Within ML-r²SCAN, Co2FeAg [P4/mmm] is found to have a width of hyperbolic range of 0.00 eV.

Within ML-r²SCAN, Sc4ZnSnC2 [P-6m2] is found to have a width of hyperbolic range of 0.24 eV.

Within ML-r²SCAN, Zr3AsP2 [P6_3/mmc] is found to have a width of hyperbolic range of 0.00 eV.

Within ML-r²SCAN, Ba5Ni5Ag2 [C2/m] is found to have a width of hyperbolic range of 0.00 eV.